| crystal | space group | system | method | remark | estimated Eg,surf [eV] |
|---|---|---|---|---|---|
| RbMg(CS3)Cl | P-62m | (10-10)-oriented surface | ML-DFT-r2SCAN | - | 2.7 |
| Zn(O2)F3 | P2/m | (10-2)-oriented surface | ML-r2SCAN+rVV10 | - | 0.9 |
| Fe2WO6 | P42/mnm | (110) surface | ML-DFT-r2SCAN | - | 1.5 |
| FeSbO4 | Pnna | (112)-oriented surface | ML-DFT-r2SCAN | - | 1.8 |
| CsTaWN4 | P-3 | (10-12) surface | ML-r2SCAN+rVV10 | - | 1.3 |
| ZnO | P63mc | (10-10) surface | ML-DFT-r2SCAN | - | 0.7 |
| Na3Y4TlTe2S6 | P31m | (10-10)-oriented surface | ML-r2SCAN+rVV10 | - | 1.3 |
| ordered Ti0.125Zr0.875O2 | Immm | (051)-oriented surface | ML-DFT-r2SCAN | - | 3.1 |
| Tl2SeCl6 | Pmmn | (001)-oriented surface | ML-r2SCAN+rVV10 | - | 2.5 |
| CdHg2S3 | Imm2 | (010)-oriented surface | ML-r2SCAN+rVV10 | - | 0.3 |
| Ca3(AlO3)2 | R-3c | (11-20)-oriented surface | ML-DFT-r2SCAN | - | 3.5 |
| K4Sb(P2S6)2 | C2/c | (11-1)-oriented surface | ML-r2SCAN+rVV10 | - | 2.0 |
| MgMn3Al2Br8 | P2/c | (11-1)-oriented surface | ML-r2SCAN+U | - | 2.2 |
| NbO4 | C2/c | (10-1)-oriented surface | ML-r2SCAN+rVV10 | - | 1.2 |
| Li2NiSiO4 | Pna21 | (100) surface | ML-r2SCAN+U | - | 2.5 |
| KInAsNO7 | P-1 | (100)-oriented surface | ML-DFT-r2SCAN | - | 3.2 |
| C14H16CdN2O6Te | C2/c | (001)-oriented surface | ML-r2SCAN+rVV10 | - | 2.9 |
| BaSmCuS3 | Pna21 | (100) surface | ML-DFT-r2SCAN | 4f levels left out | 1.2 |
| Er2TeSe2 | Immm | (001)-oriented surface | ML-r2SCAN+rVV10 | 4f levels left out | 1.5 |
| AgGaTeS | Cc | (010)-oriented surface | ML-DFT-r2SCAN | - | 1.1 |
| K6TiMn4O12 | C2221 | (101) surface | ML-DFT-r2SCAN | - | 1.0 |
| MgMo2O6 | P42/mnm | (001) surface | ML-DFT-r2SCAN | - | 1.0 |
| CuBi6O8(SO4)2 | P-1 | (011) surface | ML-r2SCAN+rVV10 | - | 1.6 |
| KTb2CuSe4 | Cmcm | (010) surface | ML-DFT-r2SCAN | 4f levels left out | 0.9 |